# Neural-network predictions for possibly hypothetical materials (not first-principles results)

ML-r2SCAN+rVV10 run on C12H11BrO2 in P21, (10-2) surface finished: E_surf = 0.1 J/m2
ML-PBEsol run on Ca5Mo2Re6O32 in P-1, (001) surface finished: E_surf = 0.2 J/m2
ML-r2SCAN run on (10-1) Al4HfS8 surface in P2/m finished: E_surf = 0.3 J/m2
ML-r2SCAN run on Ti6PtGa5 in Immm, (010) surface finished: E_surf = 1.6 J/m2